Properties predicted by machine learning for possibly hypothetical materials (not calculations)

| compound | space group | method | result |
|---|---|---|---|
| tetragonal Hg₃SbSe₄ | I4/mmm | ML-r²SCAN+rVV10 | ΔEf -0.17 eV/atom |
| tetragonal TaHfC₂ (001) surface | I4₁/amd | ML-DFT-r2SCAN | work function φ 3.39 eV |